In place of calculations or measurements, all entries below give a machine-learned model's estimate of what the named method would yield. Some random noise has been added.

The ML-estimated r2SCAN prediction for the segregation energy (final minus initial energy as the dopant leaves the semiconductor interior for the best interface site) of one Mg atom in place of a host Si atom at the interface of Si(001) with an overlayer of amorphous Ta0.9Nb0.1O2.5 (remark: an idealized interface; a learned potential made the glass) is -1.78 eV.
Checked the ML-estimated r2SCAN bulk-to-interface segregation energy for the ZrGe2 (C49)/SiGe(001) heterointerface hosting a single S atom replacing Si (remark: an idealized interface) and got -1.4 eV.
The energy of segregation (dopant at the optimal interface site minus dopant in the semiconductor) that ML-estimated r2SCAN assigns to an interstitial Na atom sitting between the VSi2 film and the Ge(001) surface (remark: an idealized interface) is -1.70 eV.
For the S_Si substitutional defect at the junction of amorphous HfSiO4 and Si(001) (remark: an idealized interface; a learned potential made the glass), we find the ML-estimated r2SCAN minimum segregation energy (interface minus semiconductor interior, at the most favourable site) to be -0.55 eV.
With ML-estimated r2SCAN, the segregation energy (final minus initial energy as the dopant leaves the semiconductor interior for the best interface site) for a substitutional S atom at the junction of Mo and Si(001) (remark: an idealized interface) is -1.8 eV.
For the CoSi2/Si(111) heterointerface hosting B occupying one Si site (remark: an idealized interface), the ML-estimated r2SCAN dopant segregation energy (best interface site relative to the semiconductor interior, negative if the interface is preferred) is about 0.48 eV.
The ML-estimated r2SCAN prediction for the best-site segregation energy of one Se atom in place of a host Si atom at the boundary between Si(111) and a film of ScRu (remark: an idealized interface) is about -1.8 eV.
Evaluating the interface segregation energy for the HfIr3/SiGe(110) interface with a single Zn atom replacing Si (remark: an idealized interface) with ML-estimated r2SCAN gives about -0.90 eV.
